Learned estimates of DFT results for known or invented materials:

compound & space group & theory & interband part of Im ε(ω) at a photon energy of 1.5 eV \\
\hline
InPt2O6 & P-31m & ML-r2SCAN meta-GGA & 1.48 \\
CoRuZnSb & R3m & ML-r2SCAN meta-GGA & 24.8 \\
ScY$_4$ & I4/m & ML-r2SCAN meta-GGA & 20.1 \\
Ba$_2$Pt$_2$Cu & Immm & ML-r2SCAN meta-GGA & 14.9 \\
SrHfNbOs$_2$ & Amm2 & ML-r2SCAN meta-GGA & 21.1 \\
Zr$_6$Fe$_{16}$Ge$_7$ & Fm$\bar{3}$m & ML-r2SCAN meta-GGA & 27.7 \\
Y$_6$Zr$_6$SiTe$_3$P$_3$Se$_2$ & P1 & ML-r2SCAN meta-GGA & 15.3 \\
Zr$_2$Ga$_9$Pt$_3$Au$_2$ & P4/mmm & ML-r2SCAN meta-GGA & 26.8 \\